ML-DFT (r2SCAN) gives GaW on an amorphous Al2O3 substrate (remark: a learned potential made the glass; this method failed a lab check) a WF_eff of 4.1 eV.

ML-DFT (r2SCAN) predicts that Zr2B (Cmcm) has an average linear thermal expansivity at T = 300 K of 7 ppm/°C.

ML-DFT (r2SCAN) gives a (015)-oriented RhIr4 surface (Immm) an E_surf of 2.8 J/m2.

ML-DFT (r2SCAN) predicts that In and Y on each other's sites in YInO3 (Pnma) (charge: 0) has a formation energy of a pair of neighbouring anti-site defects of 1.2 eV.

ML-hybrid DFT (HSE06) gives an arsenic self-interstitial (As_{i}) in AgAsO3 (Cm) (remark: further charges may be stable) an ε(0/+1) − Ev of 1.8 eV.

ML-r²SCAN with HSE06 band edges gives hydrogen at an interstitial site (H_{i}) in HfTiO4 (hafnium titanate) (C2/c) (remark: further charges may be stable) an ε(0/+1) − Ev of 3.9 eV.

ML-DFT (r2SCAN) gives Cu3IrO5 (P2/m) an ωp of 1.4 eV.

ML-DFT (r2SCAN) predicts that Ca3Si3Sn3Ge4Ru2 (C2/m) has an estimated E_gap of 0.0 eV.

ML-r²SCAN with HSE06 band edges gives a tellurium-on-fluorine substitution (TeF) in K2MnGeF6 (R-3) (in the growth limit that most favours this defect) (remark: further charges may be stable) a formation energy with the Fermi level at midgap of 2.2 eV.

ML-r²SCAN with hybrid band edges gives amorphous Al0.7Mg0.3S0.98N0.25 on GaN (remark: a learned potential made the glass; this method failed a lab check) a conduction band discontinuity (Al0.7Mg0.3S0.98N0.25 minus GaN) of 1.7 eV.

ML-r²SCAN, quasi-harmonic to first order gives Sb3AsAu12Se3S9 (C2) an αV/3 at 300 K (r2SCAN) of 9 ppm/°C.

ML-r²SCAN+rVV10 predicts that the NiTe2–single-layer InSe interface has a Wad (unrelaxed) of 0.3 J/m2.

ML-DFT (r2SCAN) gives amorphous Al27B24Co27Hf22 (remark: a learned potential made the glass) a gravimetric density of 8.4 g/cc.

ML-HSE06 with spin–orbit coupling gives Zn0.1875Cd0.8125Se/In0.4375Al0.4375Ga0.125As on AlSb(001) (remark: this method failed a lab check) a conduction band discontinuity ΔEc (positive if higher in In0.4375Al0.4375Ga0.125As) of 0.2 eV.

ML-DFT (r2SCAN) gives a (110)-oriented perovskite-type TmRh3B surface a workfunction of 4.1 eV.

ML-DFT (r2SCAN) gives La as a dilute alloying solute in body-centered tetragonal indium a solution energy E_sol (elemental solute reference) of -1.9 eV.